# Estimates from a network trained on simulations for possibly hypothetical materials (not calculations)

| crystal | space group | theory | estimated band gap [eV] |
|---|---|---|---|
| potassium neptunium chloride KNpCl6 | R-3 | ML-HSE06 hybrid DFT | 2.5 |